Approximate values from a learned model for possibly hypothetical materials (not simulated directly).

ML-r2SCAN+U run on CaV7Cl4O11F (space group P1) finished: gap to the next-higher conduction band in the same spin channel = 0.05 eV
ML-r2SCAN+U run on AcCrUO6 (space group P-31c) finished: energy separation to the next valence band of the same spin = 0.004 eV
ML-r2SCAN + spin-orbit coupling run on Na3TeCl7 (space group Cm) finished: valence-band spin splitting = 5.88 meV
ML-r2SCAN+U run on MnAl3MoAs2O12 (space group C2) finished: largest on-site spin moment (sphere-integrated) = 4.16 Bohr magnetons
ML-DFT-r2SCAN run on NbCuIn (space group I4mm) finished: Θ_D = 343 K
ML-DFT-r2SCAN run on Cs3AsSe4 (space group Pnma) finished: vibrational free energy at 200 K = -27.6 meV atom⁻¹
ML-r2SCAN with HSE06's shift run on amorphous Zn34In27Ga20Sn19 oxide (remark: a learned potential made the glass; this method failed a lab check) finished: refractive index at a wavelength of 633 nm = 2.055
ML-DFT-r2SCAN run on BaAl4O7 (space group Pmn21) finished: elastic modulus c33 = 107 GPa
ML-DFT-r2SCAN run on Y3IrPd2Sn3 (space group P-62m) finished: average sound velocity = 2.62 km s⁻¹
ML-r2SCAN+rVV10 run on Ni3GeSe5 (space group P21/c) finished: site magnetic moment (max.) = 0.94 Bohr magnetons
ML-DFT-HSE06 run on MgSnTi2O6 (space group P42/nmc) finished: below-bandgap Fresnel reflectance = 0.140
ML-DFT-r2SCAN run on Er2NiH6 (space group I4/mmm) (remark: 4f moments left out) finished: absolute value of the spin polarization at E_F = 1.5 %
ML-DFT-r2SCAN run on Hf3FeC4 (space group Immm) finished: reflectance (λ = 550 nm) = 44.1 %
ML-r2SCAN, against HSE06's band edges run on Be2GaGe2N5 (space group Cmc21), Co on Ge's site finished: depth of the deepest CTL from the closest band edge = 1.69 eV
ML-r2SCAN+U run on Gd2Y4Al2NiRu (space group Amm2) finished: ε_2 at 0.5 eV excluding the intraband (Drude) term = 60
ML-DD-RSH-CAM run on platinum disulfide (space group R-3m), H interstitial defect (remark: further charges may be stable) finished: E_c − ε(0/+) = 0.74 eV